A fitted model's guesses

We ran ML-DFT-r2SCAN on Nd3CuSiS7 (space group #130) and found that its bulk modulus is 71 GPa.

When TlC3H2S (space group P-1) is calculated with ML-DFT-r2SCAN, the bulk modulus is 17.6 GPa.

We ran ML-DFT-r2SCAN on CrNi17P6Rh2 (space group #10) and found that its bulk modulus is 211 GPa.

We ran ML-r2SCAN+rVV10 on AuAlS2 (space group #194) and found that its bulk modulus is 91 GPa.

We ran ML-DFT-r2SCAN on Be15MoS8O8 (space group R3m) and found that its bulk modulus is 142 GPa.

When Nb3As2Te2 (space group R-3m) is calculated with ML-DFT-r2SCAN, the bulk modulus is 41.0 GPa.

We ran ML-DFT-r2SCAN on GePd2O6 (space group Pbcn) and found that its bulk modulus is 235 GPa.

We ran ML-r2SCAN+rVV10 on YZr3InC3N10 (space group #2) and found that its bulk modulus is 120 GPa.